# Machine-learning estimates

ML-r²SCAN gives NaSi2O3N [Pc, monoclinic] a shear modulus of 52 GPa.
ML-r²SCAN gives a stack with a mixed oxide of boron (50%) and beryllium (50%) between amorphous SiO2 and amorphous HfO2 (remark: a learned potential made the glass; this method failed a lab check; the HfO2 is largely crystalline) a threshold shift of 0.005 V.
an ML model of a dielectric-dependent hybrid + spin-orbit coupling predicts that the β-Al0.25In0.5Ga1.25O3/β-Ga2O3 heterojunction, coherently strained to (010)-oriented β-Al0.25In0.25Ga1.5O3 (remark: this method failed a lab check) has a hole barrier from the first layer into the second of 0.12 eV.
ML-r2SCAN+rVV10 predicts that amorphous Se60K24C16 (remark: a learned potential made the glass) has a density of 3.84 g/cm³.
ML-HSE predicts that Sc4Sb2AsS [P2/m, monoclinic] has an estimated band gap of 0.00 eV.
ML-r²SCAN predicts that Ni7Rh3 [C2/m] has a formation energy of 0.02 eV/atom.
ML-r2SCAN+D3 gives amorphous Se59Si17Sb12S12 (remark: a learned potential made the glass) a formation energy of -0.29 eV/atom.
ML-r²SCAN gives Sc9Y3Te4Se2 [C2/m, monoclinic] a shear modulus of 38.7 GPa.
ML-HSE gives amorphous SiO2-Y2O3-Ta2O5 (molar ratio 77.3:14.7:8) (remark: a learned potential made the glass) an estimated gap with tail states of 5.38 eV.
ML-r²SCAN predicts that the (001) Sc2SrO2 surface [P4/nmm, tetragonal] has a surface energy of 0.61 J/m2.
ML-GGA-PBEsol gives the (11-22) surface plane of HfN (hafnium mononitride) [P-6m2, hexagonal] a work function of 3.42 eV.
ML-r2SCAN+rVV10 predicts that SrKBO3 [C2/m, monoclinic] has an estimated band gap of 4.38 eV.
ML-r2SCAN with HSE06's shift gives amorphous Te53Se35Ge12 (remark: a learned potential made the glass; this method failed a lab check) an estimated Tauc gap of 0.80 eV.
ML-r²SCAN gives AuMo6C5 [P6_3/mmc, hexagonal] a bulk modulus of 309 GPa.
ML-HSE predicts that H_i in TcWS4 [Cmm2, orthorhombic] (remark: further charges may be stable) has a transition level above valence band (0/-1) of 1.23 eV.
an ML model of a dielectric-dependent hybrid + spin-orbit coupling predicts that KTaO3/NaNbO3 on PbZr0.25Sn0.75O3(001) (remark: this method failed a lab check) has a hole barrier from the first layer into the second of -0.15 eV.
ML-r2SCAN with HSE06 band edges gives Ti2Ga in contact with GaP(001) (remark: this method failed a lab check) an electron barrier of 1.06 eV.
ML-r²SCAN gives Mg2ZnCrN4 [I-42m] an electron effective mass of 0.83 m_e.
ML-HSE predicts that the (201) BaKF3 surface [C2/m, monoclinic] (from the bulk band edges) has an ionization potential of 7.88 eV.
ML-r2SCAN with HSE06 band edges predicts that AuCu3 on BAs(001) (remark: this method failed a lab check) has an electron barrier of 1.33 eV.
ML-r²SCAN predicts that Mg40Zn9Ga6Si4Ag6 [I41/a] has a resistivity at 300 K of 27.9 μΩ cm.
ML-r²SCAN gives a dilute Si solute in Mn (manganese metal) [P4_132, cubic] a heat of solution from its element of -0.84 eV.
ML-r²SCAN predicts that CoGdSi2 [Cmcm, orthorhombic] has an estimated band gap of 0.00 eV.
ML-r2SCAN+rVV10 with HSE06 band edges gives the cubic Nb3Pt(110)/trigonal ZrSe2(0001) interface (remark: this method failed a lab check) an electron barrier of 0.16 eV.
ML-r²SCAN gives AlMnLa3S7 [P6_3, hexagonal] a static dielectric constant of 17.7.
ML-r²SCAN predicts that the (131) surface of TaAl2N2 [C2/c] has a surface energy of 1.38 J/m2.
ML-HSE06 + spin-orbit coupling predicts that the AlGaSb (Al fraction 0.5)/In0.0625Ga0.9375As0.4375Sb0.5625 heterojunction, coherently strained to (001)-oriented GaAs0.25Sb0.75 (remark: this method failed a lab check) has an electron barrier from the first layer into the second of -0.64 eV.
ML-r²SCAN gives the (100) SnAlAgS4 surface [I-4, tetragonal] an ionization potential of 6.44 eV.
ML-r²SCAN predicts that the (001) surface of Y12Bi3NbO28 [C2/m] has a surface energy of 1.05 J/m2.
ML-r2SCAN+rVV10 with HSE06 band edges predicts that the 1L-WSi2N4/NiAl(110) interface (remark: this method failed a lab check) has an electron barrier of 1.64 eV.
ML-r²SCAN gives the (101) Mg2Gd2O5 surface [Pnma, orthorhombic] an ionization potential of 5.01 eV.
ML-r2SCAN+rVV10 predicts that Cd4Te3S [R3m] (at 300 K) has an isotopically pure lattice thermal conductivity of 2.94 W/(m K).